Estimates for ideal, clean interfaces

We ran ML-estimated r2SCAN+rVV10 on a film of ThTe (111) on NbIr (101) and found that its work of separation is 3.1 J/m².

We ran ML-estimated r2SCAN+rVV10 on a film of Cu<sub>3</sub>Al (100) on Ni<sub>3</sub>Si (110) and found that its work of separation is 3.8 J/m².

When a film of Ti<sub>3</sub>Al (10-10) on tetragonal YSi<sub>2</sub> (001) is calculated with ML-estimated r2SCAN+rVV10, the work of separation is 3.5 J/m².

When a film of Ni<sub>3</sub>P (110) on SrTiO<sub>3</sub> (100) is calculated with ML-estimated r2SCAN+rVV10 (remark: this method failed a lab check: work of separation), the work of separation is 1.3 J/m².